Neural-network predictions for materials that may not exist.

ML-r²SCAN shifted to the HSE06 gap predicts that Sr12Lu3Pt3RhO24 (space group I41/a) has an ordinary refractive index at 589 nm of 2.1.

ML-r²SCAN+rVV10 shifted to the HSE06 gap gives Cs2CaCdCl6 (space group P4mm) an ordinary refractive index at 589 nm of 1.7.

ML-r²SCAN shifted to the HSE06 gap + spin-orbit coupling gives RaCaPo2 (space group R-3m) an ordinary refractive index at 589 nm of 3.3.

ML-r²SCAN+rVV10 shifted to the HSE06 gap gives SnSe (space group R3m) an ordinary refractive index at 589 nm of 4.9.